Predictions of a model fitted to DFT for known or invented materials.

At the ML-r²SCAN, quasi-harmonic to first order level, CoNiGe (cobalt nickel germanide) (space group Pnma, no. 62) shows an αV/3 at 300 K (r2SCAN) of 13 ppm/°C.
According to ML-DFT (r2SCAN), Ba2Cu2ThS5 (barium copper thorium sulfide) (space group C2/m, no. 12) has an average linear thermal expansivity at T = 300 K of 13 ppm/°C.
According to ML-DFT (r2SCAN), intermetallic Ca5Bi3 (space group I4/mcm, no. 140) has an average linear thermal expansivity at T = 300 K of 19 ppm/°C.
According to ML-DFT (r2SCAN), BaMg3O4 (barium magnesium oxide) (space group Cmmm, no. 65) has an average linear thermal expansivity at T = 300 K of 14 ppm/°C.
According to ML-r²SCAN, quasi-harmonic to first order, Sc3MnC3 (scandium manganese carbide) (space group Cmcm, no. 63) has an αV/3 at 300 K (r2SCAN) of 8 ppm/°C.
At the ML-r²SCAN, quasi-harmonic to first order level, Sr2RhPtN (strontium rhodium platinum nitride) (space group P4/mmm, no. 123) shows an αV/3 at 300 K (r2SCAN) of 11 ppm/°C.
According to ML-r²SCAN, quasi-harmonic to first order, Fe5Ge (iron germanide) (space group P-3m1, no. 164) has an αV/3 at 300 K (r2SCAN) of 13 ppm/°C.
At the ML-r²SCAN, quasi-harmonic to first order level, Ta4Ti8MnCo2Ge9 (space group Pmm2, no. 25) shows an αV/3 at 300 K (r2SCAN) of 9 ppm/°C.
According to ML-r²SCAN, quasi-harmonic to first order, CaY2Mg12Zn12Bi4 (space group I4/mmm, no. 139) has an αV/3 at 300 K (r2SCAN) of 20 ppm/°C.
According to ML-DFT (r2SCAN), Sr2LaY3O8 (strontium lanthanum yttrium oxide) (space group P42cm, no. 101) has an average linear thermal expansivity at T = 300 K of 8 ppm/°C.
At the ML-DFT (r2SCAN) level, TmSc3O6 (thulium scandium oxide) (space group P-1, no. 2) shows an average linear thermal expansivity at T = 300 K of 7 ppm/°C.
According to ML-r²SCAN, quasi-harmonic to first order, intermetallic ScMgAgGa (space group F-43m, no. 216) has an αV/3 at 300 K (r2SCAN) of 17 ppm/°C.
At the ML-DFT (r2SCAN) level, Hf2ScTi9N12 (hafnium scandium titanium nitride) (space group Fm-3m, no. 225) shows an average linear thermal expansivity at T = 300 K of 8 ppm/°C.
According to ML-r²SCAN, quasi-harmonic to first order, intermetallic CaMg2Ga (space group P4/nmm, no. 129) has an αV/3 at 300 K (r2SCAN) of 19 ppm/°C.
According to ML-r²SCAN, quasi-harmonic to first order, EuFe4N12 (europium iron nitride) (space group Im-3, no. 204) has an αV/3 at 300 K (r2SCAN) of 9 ppm/°C.
At the ML-DFT (r2SCAN) level, Zn2Si2As3P (space group C2, no. 5) shows an average linear thermal expansivity at T = 300 K of 6 ppm/°C.
At the ML-r²SCAN, quasi-harmonic to first order level, Fe2Ni8As (iron nickel arsenide) (space group C2/m, no. 12) shows an αV/3 at 300 K (r2SCAN) of 13 ppm/°C.
At the ML-DFT (r2SCAN) level, La2MgO4 (lanthanum magnesium oxide) (space group Pnma, no. 62) shows an average linear thermal expansivity at T = 300 K of 8 ppm/°C.
At the ML-r²SCAN, quasi-harmonic to first order level, Mg3RuO5 (magnesium ruthenium oxide) (space group Cmcm, no. 63) shows an αV/3 at 300 K (r2SCAN) of 10 ppm/°C.
According to ML-r²SCAN+rVV10, quasi-harmonic to first order, FrK2Ag3P2 (space group R-3m) has an αV/3 at 300 K (r2SCAN) of 22 ppm/°C.
At the ML-r²SCAN+rVV10, quasi-harmonic to first order level, Ca2CdTe3 (calcium cadmium telluride) (space group Pnma, no. 62) shows an αV/3 at 300 K (r2SCAN) of 17 ppm/°C.
At the ML-r²SCAN, quasi-harmonic to first order level, BaLa2SiSe6 (space group P1, no. 1) shows an αV/3 at 300 K (r2SCAN) of 14 ppm/°C.
According to ML-r²SCAN+rVV10, quasi-harmonic to first order, GaO (gallium oxide) (space group Pnnm, no. 58) has an αV/3 at 300 K (r2SCAN) of 10 ppm/°C.
According to ML-DFT (r2SCAN), B3P (space group Pa-3, no. 205) has an average linear thermal expansivity at T = 300 K of 3 ppm/°C.
According to ML-r²SCAN+rVV10, intermetallic Sr8AgBi5 (space group Pbcn, no. 60) has an average linear thermal expansivity at T = 300 K of 16 ppm/°C.
According to ML-DFT (r2SCAN), intermetallic Mg3Ta2Cr18 (space group P4/mmm, no. 123) has an average linear thermal expansivity at T = 300 K of 12 ppm/°C.
At the ML-r²SCAN, quasi-harmonic to first order level, ZrS (zirconium sulfide) (space group P-6m2, no. 187) shows an αV/3 at 300 K (r2SCAN) of 7 ppm/°C.
According to ML-DFT (r2SCAN), NbSi (niobium silicide) (space group P-3m1, no. 164) has an average linear thermal expansivity at T = 300 K of 7 ppm/°C.
According to ML-DFT (r2SCAN), Yb2Ge2O7 (space group P43212) has an average linear thermal expansivity at T = 300 K of 5 ppm/°C.
At the ML-r²SCAN, quasi-harmonic to first order level, La2Zn2Sn (space group P4/mbm) shows an αV/3 at 300 K (r2SCAN) of 15 ppm/°C.
At the ML-r²SCAN+rVV10, quasi-harmonic to first order level, Ca16PAs15 (space group I-43m, no. 217) shows an αV/3 at 300 K (r2SCAN) of 15 ppm/°C.
According to ML-r²SCAN+rVV10, quasi-harmonic to first order, Mg2Ge2Te3 (space group R-3m, no. 166) has an αV/3 at 300 K (r2SCAN) of 20 ppm/°C.